# Approximate values from a learned model for real and hypothetical materials

Calculations on CuMnSnS4 [Imma] with ML-DFT-HSE06 yield a predicted energy band gap of 0.00 eV.